Calculated results with some random noise added

We ran approximate r2SCAN on vacancy-mediated vanadium diffusion on the Ni sublattice in fluorite-type nickel disilicide (Fm-3m) (remark: The search reached its limit of time before it had tried every likely hop, so a lower path is likelier than usual; The final single points moved r2SCAN's barrier by +0.37 eV, so it depends on the k-points, or on which electronic state a run finds; In r2SCAN the search met a form with two or more host atoms on other elements' sites, 2.4 eV under the path's top) and found that its migration barrier (in all three dimensions) is 3.05 eV.
We ran approximate r2SCAN on Mn atom at an interstitial site [+3] in HfO2 (P21/c) (monoclinic, unpaired electrons: 4) and found that its migration energy (within the (1 0 0) plane) is 2.76 eV.
We ran approximate HSE06 on a single Ta atom replacing Hf next to a vacancy left by a missing Hf atom in HfZrO4 (Pc) (an ordered alloy) (remark: Ta_Hf–v_Hf(-4) may not be converged; Ta_Hf–v_Hf(-5) may not be converged) and found that its energy of the -4/-5 transition above the valence band top is 5.78 eV.
We ran approximate r2SCAN on Zr_Ag with a neighbouring V_Ag in Ag (Fm-3m) (fcc) and found that its migration energy (in all three dimensions) is 0.48 eV.
When a nearest-neighbor pair of substitutional Sc on the Al sublattice and a S_N substitution in wurtzite AlN (P63mc) is calculated with approximate HSE06 (remark: at or just beyond a band edge in HSE06), the position of the 0/-1 level above the VBM is 5.41 eV.
We ran approximate HSE06 on a nitrogen vacancy in wurtzite GaN and found that its ε(+1/0) above the valence band maximum is 2.66 eV.
When one Zn atom in place of a host Ga atom next to N at a site normally held by O in β-Ga2O3 is calculated with approximate HSE06, the binding energy associated with N_O(+1) + Zn_Ga(-1) → N_O–Zn_Ga(0) is 0.11 eV.
When the gallium vacancy beside tin on the indium site in In0.5Ga0.5As, with In and Ga in alternate (001) planes (the real alloy is mostly random) is calculated with approximate HSE06 (remark: Sn_In–v_Ga can rearrange into a lower defect; v_Ga can rearrange into a lower defect), the binding energy, neutral complex from neutral partners is 0.78 eV.
We ran approximate HSE06 on the N_O-V_O pair in corundum (Al2O3) and found that its binding energy (positive if they attract) (N_O(0) + v_O(+2) → N_O–v_O(+2)) is 0.6 eV.
We ran approximate HSE06 on one Mg atom in place of a host B atom as a nearest neighbour of the Be_B substitutional defect in bulk hexagonal BN (remark: Be_B–Mg_B(0) has rearranged away from the named sites; Be_B–Mg_B(-1) has rearranged away from the named sites) and found that its location of ε(0/-1) above the valence band edge is 2.34 eV.
When B on Si's site next to interstitial F in α-quartz SiO2 is calculated with approximate HSE06 (remark: B_Si–F_i(-2) is lower with its parts further apart; B_Si–F_i can rearrange into a lower defect; F_i can rearrange into a lower defect), the energy gain upon B_Si(-1) + F_i(-1) → B_Si–F_i(-2) is -1.43 eV.
When a nearest-neighbor pair of a V_C vacancy and substitutional B on the C sublattice in 3C-SiC is calculated with approximate HSE06, the energy gain upon B_C(-1) + v_C(+2) → B_C–v_C(+1) is 1.06 eV.
We ran approximate HSE06 on Al replacing a La atom paired with a Zr_La substitution in A-La2O3 and found that its complex binding energy for total charge -1 is 0.58 eV.
When the C_Ge-Sn_Ge pair in diamond-cubic Ge (Fd-3m) is calculated with approximate HSE06, the binding energy (positive if they attract) (Fermi level at mid-gap) is -0.07 eV.
When Si substituting for Hf paired with substitutional N on the O site at nearest-neighbour distance in HfSiO4 (I41/amd) is calculated with approximate HSE06, the complex binding energy for total charge +3 is 4.03 eV.
We ran approximate HSE06 on carbon on the silicon site next to carbon at a silicon site in diamond cubic Si (Fd-3m) and found that its ε(0/-1) measured down from the conduction band edge is 0.55 eV.
When Fe_int, q = 0 in C (Fd-3m) (diamond-cubic, unpaired electrons: 2) is calculated with approximate HSE06, the hopping barrier for long-range diffusion (in all three dimensions) is 0.59 eV.
When Pd on the Ta site paired with a Ta vacancy in rock-salt TaC is calculated with approximate r2SCAN (remark: The lowest form has the vacancy as far from the guest as the definition allows, so they may repel, and be kept together only by the definition), the activation energy for migration (in all three dimensions) is 4.64 eV.
We ran approximate HSE06 on Li on Be's site next to a vacancy of Be in wurtzite BeO (remark: Li_Be–v_Be can rearrange into a lower defect) and found that its Fermi-level-dependent binding energy at the conduction band's bottom is -0.87 eV.
We ran approximate HSE06 on substitutional B on the Ge sublattice in α-quartz GeO2 (remark: the host may rearrange around B_Ge(+1)) and found that its location of ε(+1/0) above the valence band edge is 0.81 eV.
We ran approximate HSE06 on a complex of fluorine at an oxygen site and fluorine on the oxygen site in cubic Sc2O3 (Ia-3) and found that its energy lowering upon pairing, F_O(0) + F_O(0) → F_O–F_O(0) is 0.42 eV.
When Ga substituting for Sn paired with Ta replacing a Sn atom in rutile SnO2 is calculated with approximate HSE06, the stabilization energy of the pair in Ga_Sn(0) + Ta_Sn(+1) → Ga_Sn–Ta_Sn(+1) is 0.14 eV.
We ran approximate HSE06 on substitutional fluorine on the oxygen sublattice next to gallium at a zirconium site in monoclinic ZrO2 and found that its charge transition level (+1/0) below the conduction band minimum is 4.76 eV.
We ran approximate HSE06 on the N_P-Sn_In complex in zinc-blende InP (F-43m) and found that its transition level for +1/0 relative to the VBM is 1.03 eV.
We ran approximate HSE06 on the Ga_Zn-In_Zn complex in zincite (ZnO) and found that its binding energy with pair and constituents neutral is -0.52 eV.
We ran approximate HSE06 on substitutional F on the O site directly beside N on the O sublattice in bixbyite In2O3 (remark: F_O–N_O(+5) may not be converged) and found that its +5/+4 level, VBM-referenced is 0.68 eV.
We ran approximate HSE06 on Si on the N site in beta-Si3N4 and found that its +1/-1 level relative to the VBM is 3.49 eV.
We ran approximate HSE06 on the Pt interstitial in the 0 charge state in MgO (Fm-3m) (rock-salt) and found that its long-range migration barrier (in all three dimensions) is 0.66 eV.